## Ca₄PbS₅ in C2/m, Sᵢ migration, path: the easiest
ML-r2SCAN+rVV10 on a learned potential's paths results
diffusion barrier: 0.6 eV